Machine-learning estimates, not calculations

film of Nb₄AlC₃(0001) on TlErS₂(0001) by surrogate r2SCAN+rVV10 (remark: this method failed a lab check: work of separation) -> ideal work of separation (W_sep) 1.13 J/m²
film of hexagonal La(0001) on GdNbO₄(22-1) by surrogate r2SCAN+rVV10 (remark: this method failed a lab check: work of separation) -> ideal work of separation (W_sep) 2.03 J/m²
film of Ti₃Al(10-10) on SrAgP(0001) by surrogate r2SCAN+rVV10 (remark: this method failed a lab check: work of separation) -> ideal work of separation (W_sep) 2.39 J/m²
film of PrHg(111) on BaSe(100) by surrogate r2SCAN+rVV10 (remark: this method failed a lab check: work of separation) -> ideal work of separation (W_sep) 0.84 J/m²